Surrogate-model predictions

zinc-blende InP in F-43m, As on In's site next to a vacancy of P
functional: estimated HSE06
remark: shallow levels aren't counted
ε(+3/+2) − E_V: 0.08 eV

hafnon, HfSiO4, interstitial Be next to interstitial Fe
functional: ML-predicted HSE06
remark: shallow levels aren't counted
E(+5/+4) − E_VBM: 1.02 eV

α-quartz SiO2 in P3221, P on O's site next to interstitial Cu
functional: ML-HSE06
remark: shallow levels aren't counted
0/-2 thermodynamic level (from VBM): 6.84 eV

wurtzite ZnO, nearest-neighbour pair of one Ti atom in place of a host Zn atom and Li at an interstitial site
functional: estimated HSE06
remark: shallow levels aren't counted
+2/+1 thermodynamic level (from VBM): 2.33 eV

m-HfO2, complex of Mg on the Hf sublattice and the Co interstitial at nearest-neighbour separation
functional: surrogate HSE06
remark: shallow levels aren't counted
ε(+2/+1) − E_V: 0.13 eV

MgO in Fm-3m, Y on Mg's site next to interstitial C
functional: surrogate HSE06
remark: shallow levels aren't counted
transition level above valence band (+1/0): 4.03 eV

zircon, ZrSiO4, Mg_Si-N_O pair
functional: ML-estimated HSE06
remark: shallow levels aren't counted
-2/-3 charge-state transition energy above the VBM: 3.99 eV

CuAu-I ordered InGaAs2 in P-4m2, nearest-neighbour configuration of Li on the Ga sublattice and substitutional W on the In site, an ordered alloy
functional: ML-estimated HSE06
remark: shallow levels aren't counted
thermodynamic charge transition level (+1/0) from the valence band: 0.4 eV